Estimates for ideal, clean interfaces

P-43m Cu3NbSe4(100) on I-42d ZnGeAs2(100) | estimated r²SCAN+rVV10 | work of separation 0.7 J/m²
Ce(111) on a ZrO2(111) (baddeleyite type) substrate | estimated r²SCAN+rVV10 (remark: this method failed a lab check: a work of adhesion's change between two substrates) | work of separation 1.8 J/m²
film of Be(0001) (P63/mmc) on Cs(100) (Im-3m) | estimated r²SCAN+rVV10 | work of separation 0.9 J/m²
film of PrMg2(110) (Fd-3m) on HfO2(110) (Pca21) | estimated r²SCAN+rVV10 (remark: this method failed a lab check: work of separation) | work of separation 2 J/m²
film of V3B4(112) (Immm) on Ba2ZrO4(001) (I4/mmm) | estimated r²SCAN+rVV10 (remark: this method failed a lab check: work of separation) | work of separation 1 J/m²
film of HfSi(210) (Pnma) on VN(100) (Fm-3m) | estimated r²SCAN+rVV10 | work of separation 2 J/m²
CuAu(101) on an Al-terminated 211 MAX-type Ta2AlC(0001) substrate | estimated r²SCAN+rVV10 (remark: this method has passed no lab check, and failed one on pairs that react) | work of separation 3.1 J/m²
film of Ta5Ge3(101) (I4/mcm) on PdCoO2(0001) (R-3m) | estimated r²SCAN+rVV10 | work of separation 5.1 J/m²
film of WN(10-10) (P-6m2) on VNi3(001) (I4/mmm) | estimated r²SCAN+rVV10 | work of separation 3.3 J/m²
R-3m Bi2Te3(0001) on Cmc21 Rb2Se3(110) | estimated r²SCAN+rVV10 | work of separation 0.2 J/m²
film of Bi2Ir2O7(110) (Fd-3m) on Ti3AlC(110) (Pm-3m) | estimated r²SCAN+rVV10 | work of separation 5.9 J/m²
P6/mmm TaB2(10-12) on C2/m Ga4GeO8(001) | estimated r²SCAN+rVV10 (remark: this method failed a lab check: work of separation) | work of separation 2.7 J/m²